Estimates, from a fitted model

# ML-estimated average volume per atom [Å³]; ML-estimated bulk modulus [GPa]; ML-estimated formation enthalpy [eV/atom]; ML-estimated highest optical phonon frequency [cm⁻¹]
Ca2Ni(OH)6, 8.7 53 -1.72 4000
La9Zr7O27, 14.3 157 -3.86 730
TlTi2AgO6, 11.9 161 -2.19 740
Ba3AsN, 31 34.3 -0.99 440
Na6SmH5Cl2O6, 13.8 31.2 -1.87 2700
rubidium strontium fluoride (RbSrF3), 20 42.7 -3.67 320
Fe3Se2P2N19O19, 15.0 24.1 -0.52 1800
Zr6Ag2H2N7O8, 11.3 154 -1.96 1400